Estimated by a model fitted to DFT

1. tetragonal SnO, single Lu atom replacing Sn and one K atom in place of a host Sn atom side by side: estimated HSE06 binding energy (positive if they attract) (K_Sn(-1) + Lu_Sn(-1) + 2 h⁺ → K_Sn–Lu_Sn(0)) 0.28 eV
2. B3 AlAs, Cl on As's site next to Zn on Al's site: ML-estimated HSE06 binding energy (positive if they attract) (between neutral defects) 2.26 eV